YB$_2$ (10$\bar{1}$1) (P6/mmm)/SrSiO$_3$ (11$\bar{1}$) (C2/c) Schottky contact / ML-r2SCAN+rVV10 with HSE06 band edges (remark: this method failed a lab check) / n-type SBH: 1.27 eV